Estimates, from a fitted model

Columns: ML-estimated band-gap energy [eV]; ML-estimated melting point [K]
K1.5Na4.5Sn2Se7 = 2.17 920
LaSTe = 1.02 1700
MnO0.98S0.02 (R-3m, rhombohedral) = 3.77 2000
NaSn2N3 = 1.82 1400
La3Ca4GdO10 = 5.46 2200
C4H2TeSe = 1.88 590
Yb(MoSe2)2 = 0.46 1700
Na0.75Li0.25GaS2 = 3.55 1100
CrNb0.8V0.2O4 = 2.25 2000
Rb2ZrBr6 = 3.41 1000
Cs2Be3Se4 = 3.66 1400
CsLi3Zn3I4Br6 = 4.74 660
Na2ZnSiS4 = 3.83 1100
thallous arsenate = 2.97 820
Sr1.94Ca0.06YSbO6 = 4.19 2400
CsNa3InI4Br3 = 2.97 670